Estimated by a model fitted to DFT

monoclinic ZrO2, Zr-site Na adjacent to interstitial H by estimated DFT-HSE06 => binding energy of the complex (Fermi level at the host's own trapped hole's level, positive = bound) -0.21 eV